hexagonal Zr5Ge3(0001)/cubic C(111) interface by ML-r²SCAN+rVV10 with HSE06 band edges (remark: this method failed a lab check) → n-type Schottky barrier height 4.11 eV
tetragonal FePd(100)/trigonal Cs2PtC2(10-10) interface by ML-r²SCAN+rVV10 with HSE06 band edges (remark: this method failed a lab check) → n-type Schottky barrier height 1.14 eV
cubic Ag(111)/orthorhombic Ca3SiO(110) interface by ML-r²SCAN+rVV10 with HSE06 band edges (remark: this method failed a lab check) → n-type Schottky barrier height 0.77 eV
cubic YP(100)/rhombohedral B6P(10-11) interface by ML-r²SCAN+rVV10 with HSE06 band edges (remark: this method failed a lab check) → n-type Schottky barrier height 1.52 eV
Cmcm Y3Ge4(001) on F-43m GaSb(111)A by ML-r²SCAN+rVV10 with HSE06 band edges (remark: this method failed a lab check) → n-type Schottky barrier height 0.50 eV
cubic Pt(111)/monoclinic Mg3P2O8(011) interface by ML-r²SCAN+rVV10 with HSE06 band edges (remark: this method failed a lab check) → n-type Schottky barrier height 3.77 eV
tetragonal FePd(101)/cubic CdO(100) interface by ML-r²SCAN+rVV10 with HSE06 band edges (remark: this method failed a lab check) → n-type Schottky barrier height -0.98 eV
trigonal Ta2N(10-10)/hexagonal GaN(10-10) interface by ML-r²SCAN+rVV10 with HSE06 band edges (remark: this method failed a lab check) → n-type Schottky barrier height 0.89 eV
Pm-3m LaCd(111) on P-3m1 MgO2H2(0001), fit 2 by ML-r²SCAN+rVV10 with HSE06 band edges (remark: this method failed a lab check) → n-type Schottky barrier height 1.15 eV
Fm-3m TiN(100) on I4/mmm Ba2HfS4(001) by ML-r²SCAN+rVV10 with HSE06 band edges (remark: this method failed a lab check) → n-type Schottky barrier height -0.51 eV
P-3m1 Co2AlSi2(11-20) on P4/nmm BaZrN2(001) by ML-r²SCAN+rVV10 with HSE06 band edges (remark: this method failed a lab check) → n-type Schottky barrier height 1.22 eV
tetragonal IrO2(110)/orthorhombic PtGeSe(010) interface by ML-r²SCAN+rVV10 with HSE06 band edges (remark: this method failed a lab check) → n-type Schottky barrier height 0.33 eV
P-6m2 NbN(10-12) on P-421m AgYTe2(001) by ML-r²SCAN+rVV10 with HSE06 band edges (remark: this method failed a lab check) → n-type Schottky barrier height 0.36 eV
P63/mmc TiSe(10-10) on F-43m BN(110) by ML-r²SCAN+rVV10 with HSE06 band edges (remark: this method failed a lab check) → n-type Schottky barrier height 2.48 eV
cubic TmMg(100)/tetragonal Cu2HgSiTe4(001) interface by ML-r²SCAN+rVV10 with HSE06 band edges (remark: this method failed a lab check; 4f levels left out) → n-type Schottky barrier height 0.49 eV
cubic NbRh3(110)/rhombohedral NaInSe2(10-11) interface by ML-r²SCAN+rVV10 with HSE06 band edges (remark: this method failed a lab check) → n-type Schottky barrier height 0.16 eV